Estimates for ideal, clean interfaces

I-42m Cu2CdSiTe4(110) on R-3m KErS2(10-14) | estimated r²SCAN+rVV10 | work of interfacial separation: 0.5 J/m^2
P4/mmm Ba2Nb5O9(001) on F-43m AlAs(110) | estimated r²SCAN+rVV10 (remark: this method failed a lab check: work of separation) | work of interfacial separation: 0.89 J/m^2
hexagonal Re(0001) deposited on tetragonal W5Si3(101) | estimated r²SCAN+rVV10 | work of interfacial separation: 5.14 J/m^2
Fm-3m Ac(111) on Pnma NiSi(001) | estimated r²SCAN+rVV10 | work of interfacial separation: 2.79 J/m^2